Estimated by a model fitted to DFT

We ran ML-predicted hybrid DFT (HSE06) on the lithium-fluorine pair (Li_{i}–F_{As}) in cubic GaAs and found that its binding energy Eb (energy cost of separating the pair) for neutral pair from neutral constituents is 0.67 eV.